Estimates for ideal, clean interfaces

ML-predicted r²SCAN+rVV10 predicts that ScAuSn(110) with a hexagonal Co(0001) overlayer (remark: this method failed a lab check: work of separation) has an ideal work of separation (W_sep) of 3.1 J/m². ML-predicted r²SCAN+rVV10 gives NaBr(100) with a MnAl(001) overlayer (remark: this method failed a lab check: work of separation) an ideal work of separation (W_sep) of 0.5 J/m². ML-predicted r²SCAN+rVV10 gives CaZrO3(010) with a K2PtS2(011) overlayer an ideal work of separation (W_sep) of 0.5 J/m². ML-predicted r²SCAN+rVV10 gives Co2B(110) with a ZrMo2(111) overlayer an ideal work of separation (W_sep) of 5.1 J/m². ML-predicted r²SCAN+rVV10 gives Pmn21 TaIrTe4(001) on P4/mmm CoPt(100) an ideal work of separation (W_sep) of 1.6 J/m². ML-predicted r²SCAN+rVV10 predicts that R-3c Ni3C(10-14) on Pm-3m ThTe(110) has an ideal work of separation (W_sep) of 3.4 J/m². ML-predicted r²SCAN+rVV10 gives SrRuO3(010) with a Ta2GaC(0001) overlayer an ideal work of separation (W_sep) of 4.9 J/m². ML-predicted r²SCAN+rVV10 gives LuN(100) with a HfSi2(010) overlayer (remark: this method failed a lab check: work of separation) an ideal work of separation (W_sep) of 1.7 J/m². ML-predicted r²SCAN+rVV10 predicts that P4/mmm BaNb4O6(001) on Pbcn FeAl3Si2(001) has an ideal work of separation (W_sep) of 2.3 J/m². ML-predicted r²SCAN+rVV10 predicts that CuAl2(110) with a CuAu3(100) overlayer has an ideal work of separation (W_sep) of 3.1 J/m². ML-predicted r²SCAN+rVV10 predicts that R-3 NaBiO3(0001) on F-43m ZnS(110) has an ideal work of separation (W_sep) of 0.3 J/m². ML-predicted r²SCAN+rVV10 predicts that VIr3(111) with a NdHg(111) overlayer has an ideal work of separation (W_sep) of 3.4 J/m². ML-predicted r²SCAN+rVV10 gives C2/m TaAs2(20-1) on C2/c GdNbO4(110) (remark: this method failed a lab check: work of separation) an ideal work of separation (W_sep) of 0.6 J/m². ML-predicted r²SCAN+rVV10 predicts that Fm-3m Cu(111) on P63/mmc GaSe(0001) (remark: this method failed a lab check: work of separation) has an ideal work of separation (W_sep) of 0.6 J/m². ML-predicted r²SCAN+rVV10 gives Pd2B(010) with an ErMg(111) overlayer an ideal work of separation (W_sep) of 3.5 J/m². ML-predicted r²SCAN+rVV10 gives ZrS(001) with a Co2Si(100) overlayer an ideal work of separation (W_sep) of 3 J/m².